ML-r2SCAN with HSE06 band edges gives the RuSb–Ge (001) interface (remark: this method failed a lab check) an electron barrier of 0.65 eV.